Estimates, from a fitted model

compound | ML-estimated bandgap [eV]
Mg0.99Ni0.01S: 5.00
PCl5: 3.66
Te0.9Si0.1O2 [P43212, no. 96]: 3.81
Cs9NdSb4: 1.03
Y3BaCu7S6: 1.80
Mo0.19W0.81S0.28Se1.72 [P63/mmc, no. 194]: 1.69
Tb0.6Y0.4HgSnS4 [Ama2, no. 40]: 1.91
BOsS: 1.32
FeI3 [Pm-3m, no. 221]: 2.50
Al0.1215Si0.0135Ga0.365In0.5P [F-43m, no. 216]: 2.04
Mg4Sb3: 0.73
Cu2Cd0.97Co0.03SiO4: 2.16
K4Zr3Se13.86S0.14: 1.88
Ca3SbP: 1.34
Nb7Cu3O19: 1.70
Y2MnZnO6: 2.22